Properties predicted by machine learning for materials that may not exist (not first-principles results):

According to ML-r2SCAN+rVV10, Co(0001) bonded to wurtzite-structured ZnO(10−10) (remark: this method failed a lab check) has a work of separation W<sub>sep</sub> of 1.8 J m⁻².
At the ML-r2SCAN+rVV10 level, NiAl(110) bonded to rhenium diboride-structured ReB<sub>2</sub>(11−20) (remark: this method failed a lab check) shows a work of separation W<sub>sep</sub> of 4.2 J m⁻².
At the ML-r2SCAN+rVV10 level, Sb(0001) bonded to zabuyelite-structured Li<sub>2</sub>CO<sub>3</sub>(001) (remark: this method failed a lab check) shows a work of separation W<sub>sep</sub> of 0.2 J m⁻².
At the ML-r2SCAN+rVV10 level, Cu(111) on Ta3N5(110) (pseudobrookite structure) (remark: this method failed a lab check) shows a work of separation W<sub>sep</sub> of 1.5 J m⁻².